Within ML-r²SCAN, orthorhombic Ni<sub>2</sub>RhS<sub>4</sub> (nickel rhodium sulfide) (Imma, no. 74) is found to have a cohesive energy of 4.32 eV/atom. Within ML-r²SCAN, monoclinic Ca-Co-Zn-Al compound Ca<sub>2</sub>Co<sub>2</sub>Zn<sub>3</sub>Al (Cm, no. 8) is found to have a cohesive energy of 2.88 eV/atom. trigonal CsNaZrH<sub>6</sub> (cesium sodium zirconium hydride) (P-31c, no. 163) was studied in ML-r²SCAN+rVV10, where its cohesive energy equals 2.84 eV/atom. monoclinic BaCdS<sub>2</sub> (barium cadmium sulfide) (Cm, no. 8) was studied in ML-r²SCAN, where its cohesive energy equals 3.85 eV/atom. Within ML-r²SCAN+rVV10, orthorhombic Na<sub>3</sub>TaO<sub>4</sub> (sodium tantalum oxide) (Pmn2<sub>1</sub>, no. 31) is found to have a cohesive energy of 5.36 eV/atom. orthorhombic At<sub>3</sub>TcBr<sub>8</sub> (C222, no. 21) was studied in ML-r²SCAN+rVV10, where its cohesive energy equals 2.25 eV/atom. Within ML-r²SCAN+rVV10, tetragonal GdLu<sub>31</sub>O<sub>16</sub>Se<sub>32</sub> (P4mm, no. 99) is found to have a cohesive energy of 6.20 eV/atom. Within ML-r²SCAN, orthorhombic LuO(OH) (Pnma, no. 62) is found to have a cohesive energy of 5.95 eV/atom.